Approximate values from a learned model for materials that may not exist (not calculations):

ML-DFT-HSE06 run on amorphous Ge74Sr20Mg6 oxynitride with 14% N (remark: a learned potential made the glass) finished: predicted bandgap with tail states = 3.87 eV
ML-r2SCAN+rVV10 run on (La2O3)0.26(Al2O3)0.228(HfO2)0.374(Sc2O3)0.138 glass (remark: a learned potential made the glass) finished: ρ = 5.96 g/cm³
ML-DFT-r2SCAN run on Sc2Au3Al [R-3m, rhombohedral], (11-23) surface finished: E_surf = 1.34 J/m^2
ML-r2SCAN+rVV10 with HSE06 band edges run on Fm-3m AcH2(110) on Pnma Mg2SiO4(100) (remark: this method failed a lab check) finished: n-SBH = 1.57 eV
ML-DFT-r2SCAN run on Na5Ti9Be4Zn3Ni15 [C2, monoclinic] finished: electrical resistivity at 300 K = 57 μΩ cm
ML-r2SCAN with HSE06 band edges run on La2Ni3/CdSe(10-10) interface (remark: this method failed a lab check) finished: n-SBH = -0.43 eV
ML-DFT-HSE06 run on CoSiNi14B2Mo3 [Pmm2] finished: predicted bandgap = 0.00 eV
ML-DFT-HSE06 run on YNbO4 (yttrium orthoniobate) [P2/c, monoclinic], chromium substituting for niobium (remark: further charges may be stable) finished: charge-state transition level (+/0) referenced to the VBM = 1.36 eV
ML-r2SCAN+U run on CrTaO5 [C2/c, monoclinic] finished: m_h* = 3.7 m0
ML-DFT-r2SCAN run on Li3Y2ZrSc4CrS14 [Cc, monoclinic] finished: electron effective mass m* = 1.60 m0
ML-r2SCAN+rVV10 run on Si0.65Zr0.25Sr0.1O0.38N1.02 glass (remark: a learned potential made the glass) finished: ρ = 3.85 g/cm³
ML-DFT-r2SCAN run on O dissolved in Ni at 800 K finished: intergranular segregation free energy = -1.28 eV